Estimates from a network trained on simulations for materials that may not exist:

SnN2S2 (131) in C2/m, No. 12 was studied in ML-r²SCAN, where its ionization potential (IP) equals 6.36 eV. Within ML-r²SCAN, AgAlBa2Se4 (010) in Pc, No. 7 is found to have an ionization potential (IP) of 5.12 eV. ordered NBr0.5Cl0.5 (021) in C2/c, No. 15 was studied in ML-r2SCAN+rVV10, where its ionization potential (IP) equals 6.97 eV. Within ML-r²SCAN, the (001) surface of KLa4AlTiNb4O20 in P-1 is found to have an ionization potential (IP) of 5.86 eV. The (21-31) surface of WO2F2 in R3c was studied in ML-r2SCAN+rVV10, where its ionization potential (IP) equals 9.40 eV. ZrBe2C2 (0001) in P63/mmc, No. 194 was studied in ML-r²SCAN, where its ionization potential (IP) equals 3.73 eV. The (100) surface of HgTaO3 in Pnma was studied in ML-r²SCAN, where its ionization potential (IP) equals 6.42 eV. Ir8Ca8Br35Cl5 (001) in C2/m, No. 12 was studied in ML-r²SCAN, where its ionization potential (IP) equals 6.04 eV. AlGeH3CO3 (101) in Ibca, No. 73 was studied in ML-r2SCAN+rVV10, where its ionization potential (IP) equals 6.30 eV. HfLa2O5 (110) in Pnnm, No. 58 was studied in ML-r²SCAN, where its ionization potential (IP) equals 5.56 eV. Within ML-r²SCAN, the (010) surface of Ca2CdGeSe4 in Pmn21 is found to have an ionization potential (IP) of 5.13 eV. Within ML-r2SCAN+U, GaAuS2 (01-12) in R-3m, No. 166 is found to have an ionization potential (IP) of 6.10 eV. Within ML-r²SCAN, IrPS (100) in P213, No. 198 is found to have an ionization potential (IP) of 5.27 eV. The (110) surface of Cs4B4SeS7 in Pmc21 was studied in ML-r²SCAN, where its ionization potential (IP) equals 4.32 eV. Al2Zn2BaN4 (110) in P4/m, No. 83 was studied in ML-r²SCAN, where its ionization potential (IP) equals 1.97 eV. ZnYCsO3 (021) in Cmcm, No. 63 was studied in ML-r²SCAN, where its ionization potential (IP) equals 3.89 eV. Within ML-r²SCAN, Sr2OSe (001) in P4/nmm, No. 129 is found to have an ionization potential (IP) of 4.33 eV. The (010) surface of InBO3 in P21/c was studied in ML-r²SCAN, where its ionization potential (IP) equals 7.13 eV. The (11-22) surface of Fe2MoO6 in P63/mmc was studied in ML-r²SCAN, where its ionization potential (IP) equals 6.79 eV. Within ML-r2SCAN+U, YbLiO2 (112) in I41/amd, No. 141 is found to have an ionization potential (IP) of 4.89 eV. Within ML-r2SCAN+rVV10, the (01-12) surface of Ba3V2S8 in R-3m is found to have an ionization potential (IP) of 5.55 eV. The (0001) surface of Al2Se3 in R32 was studied in ML-r²SCAN, where its ionization potential (IP) equals 5.76 eV. Within ML-r²SCAN, HfSi2S3O3 (0001) in P-31m, No. 162 is found to have an ionization potential (IP) of 6.97 eV. Within ML-r²SCAN, CrAlBiO6 (110) in P42nm, No. 102 is found to have an ionization potential (IP) of 6.81 eV. Within ML-r2SCAN+rVV10, the (21-31) surface of NaTa(BO3)2 in R-3 is found to have an ionization potential (IP) of 6.97 eV. ZrGdO4 (10-1) in P21/c, No. 14 was studied in ML-r²SCAN, where its ionization potential (IP) equals 6.08 eV. The (101) surface of PbZr2O6 in P42/mnm was studied in ML-r2SCAN+rVV10, where its ionization potential (IP) equals 7.11 eV. The (01-11) surface of La2O3 in P-3m1 was studied in ML-r2SCAN+rVV10, where its ionization potential (IP) equals 5.09 eV. Pt2MgBaO6 (0001) in P63/mcm, No. 193 was studied in ML-r²SCAN, where its ionization potential (IP) equals 2.15 eV. Within ML-r2SCAN+rVV10, YSbSe4 (10-1) in P21/m, No. 11 is found to have an ionization potential (IP) of 5.46 eV. The (210) surface of K2YBiTe4 in P2/m was studied in ML-r2SCAN+rVV10, where its ionization potential (IP) equals 4.86 eV. Within ML-r2SCAN+rVV10, BiSb3S6 (110) in Pmn21, No. 31 is found to have an ionization potential (IP) of 5.83 eV.